Estimated by a model fitted to DFT

zinc-blende BN, As_N-Re_B pair | ML-estimated HSE06 | energy released by the reaction As_N(0) + Re_B(+1) → As_N–Re_B(+1) 0.5 eV
wurtzite ZnO (space group P63mc), Al on Zn's site next to interstitial C | ML-HSE06 | binding energy at E_F = the conduction band's bottom 0.07 eV
GaSb (space group F-43m), migration of interstitial Au, zinc-blende, charge +1 | surrogate HSE06 | migration barrier 0.35 eV
InGaZnO4 (space group P2/m), W on interstitial sites, q = +1, ordered crystalline | ML-estimated r2SCAN | long-range migration barrier 0.89 eV
In0.5Ga0.5As, with In and Ga in alternate (001) planes (the real alloy is mostly random), Zr on Ga's site next to a vacancy of In | ML-estimated HSE06 (remark: shallow levels aren't counted) | transition level above valence band (-1/-2) 0.56 eV
zinc-blende InP, Sc substituting for In next to a Ni interstitial | ML-estimated HSE06 | binding energy in the neutral charge state 0.16 eV
beta-Si3N4, complex of the Al-on-Si substitution and one S atom in place of a host N atom at nearest-neighbour separation | estimated HSE06 (remark: shallow levels aren't counted) | location of ε(+1/0) above the valence band edge 0.16 eV
α-Al2O3, complex of zinc in place of one aluminum atom and an O_i interstitial | estimated HSE06 | energy gain upon Zn_Al(-1) + O_i(+1) → Zn_Al–O_i(0) 0.95 eV
Ge, Ta interstitial with charge +1, diamond-cubic | estimated r2SCAN | activation energy for migration 1.58 eV
Sc2O3 (space group Ia-3), migration of interstitial Cu, bixbyite, charge +2 | ML-predicted HSE06 | migration energy 1.16 eV
cubic gallium monophosphide, vanadium in an interstitial position complexed with Ga-site Ag | ML-estimated HSE06 (remark: shallow levels aren't counted) | ε(1+/0) − Ev 0.42 eV
monoclinic ZrO2, Mo on Zr's site next to interstitial K | ML-estimated HSE06 | binding energy (positive if they attract) (Mo_Zr(0) + K_i(+1) → Mo_Zr–K_i(+1)) 0.18 eV
zinc-blende AlAs (space group F-43m), complex of Sr substituting for Al and N at a site normally held by As at nearest-neighbour separation | ML-predicted HSE06 | energy lowering upon pairing, N_As(0) + Sr_Al(0) → N_As–Sr_Al(0) 0.99 eV
HfO2 (space group Pca21), nearest-neighbour pair of Lu occupying one Hf site and the O vacancy | ML-predicted HSE06 | charge-neutral pair binding energy 3.82 eV
HfZrO4 (space group Pc), substitutional W on the Hf site next to a vacancy left by a missing Zr atom, an ordered alloy | estimated HSE06 (remark: shallow levels aren't counted) | -7/-8 level relative to the VBM 5.51 eV
Si (space group Fd-3m), vacancy-mediated hydrogen diffusion, diamond-cubic, on Si's site, paired with a vacancy of Si, charge -2 | ML-predicted HSE06 | migration energy 2.01 eV
bixbyite In2O3 (space group Ia-3), V_In-Ni_i complex | ML-estimated HSE06 | binding energy at E_F = the host's own trapped hole's level 0.44 eV
zinc-blende GaAs, nearest-neighbour configuration of O substituting for As and a single Y atom replacing Ga | surrogate HSE06 (remark: shallow levels aren't counted) | E(+1/-1) − E_VBM 0.89 eV
rock-salt MgO, Ge on the Mg site paired with a Mg vacancy in the 0 charge state | ML-r2SCAN | migration enthalpy 2.63 eV
SnO (space group P4/nmm), In migration by the interstitial mechanism, tetragonal, charge +1 | ML-estimated r2SCAN | activation energy for migration 0.65 eV
SiC, interstitial I atoms carrying total charge 0, 4H | ML-r2SCAN | rate-limiting migration barrier 1.39 eV
cuprite Cu2O, +4 state of interstitial Sn atoms | estimated r2SCAN | activation energy for migration 1.25 eV
β-Ga2O3, nitrogen at an oxygen site paired with scandium substituting for gallium | ML-predicted HSE06 (remark: shallow levels aren't counted) | location of ε(+2/+1) above the valence band edge 1 eV
rutile SnO2 (space group P42/mnm), As on O's site next to a vacancy of O | ML-predicted HSE06 | reaction energy gain for As_O(0) + v_O(+2) → As_O–v_O(+2) 1.01 eV